compound; space group; case; method; surface energy σ [J/m2]
(100) Rh₁₈Tb₂₄SrC₃₇ surface; P2/m, #10; -; ML-r²SCAN; 1.43
ScCo2Si2; Pbcm; (001) surface; ML-r²SCAN; 2.09